At the ML-r2SCAN+rVV10, quasi-harmonic to first order level, Ca₃In₂Te₄ (calcium indium telluride) (P3̄m1, no. 164) shows an α_V/3 at 300 K (r2SCAN) of 17.9 ppm/K. At the ML-r²SCAN level, niobium phosphide (Cmcm, no. 63) shows a direction-averaged coefficient of linear thermal expansion (CLTE) at 300 K of 6.5 ppm/K. At the ML-r2SCAN+rVV10, quasi-harmonic to first order level, BaCa3TiNiP4 (C2) shows an α_V/3 at 300 K (r2SCAN) of 11.7 ppm/K. At the ML-r2SCAN, quasi-harmonic to first order level, intermetallic TaIrMn (Pnma, no. 62) shows an α_V/3 at 300 K (r2SCAN) of 7.6 ppm/K. According to ML-r2SCAN, quasi-harmonic to first order, Sm2Cr2Cu (Immm) has an α_V/3 at 300 K (r2SCAN) of 13.3 ppm/K. According to ML-r2SCAN, quasi-harmonic to first order, Rb2Sc2O(OH)6 (Aea2) has an α_V/3 at 300 K (r2SCAN) of 22.4 ppm/K. At the ML-r2SCAN, quasi-harmonic to first order level, intermetallic Sr₃AgZn (P2₁/m, no. 11) shows an α_V/3 at 300 K (r2SCAN) of 19.6 ppm/K. According to ML-r²SCAN, intermetallic SrZrRh (P4/nmm, no. 129) has a direction-averaged coefficient of linear thermal expansion (CLTE) at 300 K of 11.1 ppm/K. According to ML-r2SCAN, quasi-harmonic to first order, Nb₉Ag₄Si (niobium silver silicide) (P3m1, no. 156) has an α_V/3 at 300 K (r2SCAN) of 9.0 ppm/K. At the ML-r²SCAN level, CuP₂S₄ (Fd3̄m, no. 227) shows a direction-averaged coefficient of linear thermal expansion (CLTE) at 300 K of 14.6 ppm/K. At the ML-r²SCAN level, Ba2Ca3LaIrC3O15 (P-1) shows a direction-averaged coefficient of linear thermal expansion (CLTE) at 300 K of 12.3 ppm/K. According to ML-r²SCAN, zinc silicon phosphide (Pna2₁, no. 33) has a direction-averaged coefficient of linear thermal expansion (CLTE) at 300 K of 5.5 ppm/K.